Machine-learning estimates, not calculations

* Hf0.5Zr0.5O2 in hafnia's polar orthorhombic form, with Hf and Zr in alternate (001) planes, Sb_Zr-W_Hf pair: ML-predicted HSE06 (remark: shallow levels aren't counted) -2/-3 ionization level above the VBM 5.06 eV